| Compound | Symmetry | System | Functional | Remark | Result |
|---|---|---|---|---|---|
| Ta4Pb | P4/nmm, #129 | (001) surface | ML-RPBE | - | E_ad of H using RPBE 0.29 eV |
| NpPu4O10 | I4/m, #87 | - | ML-r2SCAN+U and HSE06 | - | ε_∞ 5.37 |
| Ca3Mn2Mo3F19 | Pmmn, #59 | - | ML-r2SCAN+U | - | electron band mass 1.37 m0 |
| Zn0.55Ge0.21Sn0.17Al0.07O1.415 glass | - | - | ML-r2SCAN+rVV10 | a learned potential made the glass | per-atom formation energy -1.78 eV per atom |